Compound	Symmetry	System	Method	Remark	Result
Hf3O2S4	Pnnm, orthorhombic	antisite hafnium on the sulfur sublattice (HfS), under the most favorable growth conditions for the defect	ML-r2SCAN+rVV10 with HSE06 band edges	further charges may be stable	formation energy with Fermi level in mid gap 3.4 eV
Ca2Sb2O7	Imma, orthorhombic	chlorine substituting for oxygen (ClO), under the most favorable growth conditions for the defect	ML-r2SCAN with HSE06 band edges	further charges may be stable	formation energy with Fermi level in mid gap 1.3 eV
MgSiO3	Pbca, orthorhombic	fluorine substituting for oxygen (FO), under the most favorable growth conditions for the defect	ML-r2SCAN with HSE06 band edges	further charges may be stable	formation energy with Fermi level in mid gap 0.4 eV
Rb2MoO4	Fd-3m, cubic	molybdenum vacancy (VMo), under the most favorable growth conditions for the defect	ML-r2SCAN with HSE06 band edges	further charges may be stable	formation energy with Fermi level in mid gap 4.6 eV
In2GaAlP4	I-4, tetragonal	oxygen substituting for phosphorus (OP)	an ML model of the study of a defect (r2SCAN+rVV10, against HSE06's band edges)	further charges may be stable	defect's formation energy in mid-gap, under the growth that favours it 2.9 eV
ordered Mg0.5Zn0.5Se	Pmn21, orthorhombic	strontium substituting for magnesium (SrMg), under the most favorable growth conditions for the defect	ML-r2SCAN+rVV10 with HSE06 band edges	further charges may be stable	formation energy with Fermi level in mid gap 1.2 eV
CaS	Fm-3m	B on S's site, in the growth that favours it most	ML-r2SCAN with HSE06 band edges	further charges may be stable	formation energy with Fermi level in mid gap 2.7 eV
CsGaSi3P4	P21/m, monoclinic	germanium substituting for phosphorus (GeP), under the most favorable growth conditions for the defect	ML-r2SCAN with HSE06 band edges	further charges may be stable	formation energy with Fermi level in mid gap 0.7 eV
Mg4Sb2O	I4/mmm	O vacancy, in the growth that favours it most	ML-r2SCAN+rVV10 with HSE06 band edges	further charges may be stable	formation energy with Fermi level in mid gap 0.5 eV
MgPdF6	Fm-3m, cubic	palladium vacancy (VPd), under the most favorable growth conditions for the defect	ML-r2SCAN with HSE06 band edges	further charges may be stable	formation energy with Fermi level in mid gap 7.6 eV
La2O3	Ia-3	Y on La's site, in the growth that favours it most	ML-r2SCAN with HSE06 band edges	further charges may be stable	formation energy with Fermi level in mid gap 0.2 eV
Ba2SiSe4	Pnma	Si vacancy, in the growth that favours it most	ML-r2SCAN+rVV10 with HSE06 band edges	further charges may be stable	formation energy with Fermi level in mid gap 1.3 eV
Mg2ZnMoO6	Fm-3m, cubic	rhenium substituting for molybdenum (ReMo), under the most favorable growth conditions for the defect	ML-r2SCAN with HSE06 band edges	further charges may be stable	formation energy with Fermi level in mid gap -0.5 eV
SiC	F-43m, cubic	aluminum substituting for silicon (AlSi)	an ML model of the study of a defect (r2SCAN, against HSE06's band edges)	further charges may be stable	defect's formation energy in mid-gap, under the growth that favours it 1.1 eV
MgGeO3	Cmcm, orthorhombic	nitrogen substituting for oxygen (NO), under the most favorable growth conditions for the defect	ML-r2SCAN with HSE06 band edges	further charges may be stable	formation energy with Fermi level in mid gap 2.7 eV
Cs2ZnPbS4	I-4	Pb on Zn's site, in the growth that favours it most	ML-r2SCAN with HSE06 band edges	further charges may be stable	formation energy with Fermi level in mid gap 0.5 eV
Sr4RhTaO8	Cmmm, orthorhombic	lanthanum substituting for strontium (LaSr), under the most favorable growth conditions for the defect	ML-r2SCAN with HSE06 band edges	further charges may be stable	formation energy with Fermi level in mid gap 0.6 eV
cubic BN	-	carbon substituting for nitrogen (CN), under the most favorable growth conditions for the defect	ML-r2SCAN with HSE06 band edges	further charges may be stable	formation energy with Fermi level in mid gap 0.7 eV
Cs3NaZr3Tl2Te9	Pc, monoclinic	antisite zirconium on the thallium sublattice (ZrTl), under the most favorable growth conditions for the defect	ML-r2SCAN+rVV10 with HSE06 band edges	further charges may be stable	formation energy with Fermi level in mid gap 1.3 eV
keutschite (AgCu2AsS4)	-	magnesium substituting for copper (MgCu), under the most favorable growth conditions for the defect	ML-r2SCAN with HSE06 band edges	further charges may be stable	formation energy with Fermi level in mid gap 0.8 eV
Sc2O3	Ia-3, cubic	zirconium substituting for scandium (ZrSc), under the most favorable growth conditions for the defect	ML-r2SCAN with HSE06 band edges	further charges may be stable	formation energy with Fermi level in mid gap -1.5 eV
CdSnP2	I-42d, tetragonal	interstitial tin (Sn_i), under the most favorable growth conditions for the defect	ML-r2SCAN with HSE06 band edges	further charges may be stable	formation energy with Fermi level in mid gap 3.0 eV
NaTlS2O7	P-1, triclinic	antisite sodium on the sulfur sublattice (NaS), under the most favorable growth conditions for the defect	ML-r2SCAN with HSE06 band edges	further charges may be stable	formation energy with Fermi level in mid gap 2.6 eV
InHfSbS5	Cm, monoclinic	nitrogen substituting for sulfur (NS), under the most favorable growth conditions for the defect	ML-r2SCAN+rVV10 with HSE06 band edges	further charges may be stable	formation energy with Fermi level in mid gap 1.7 eV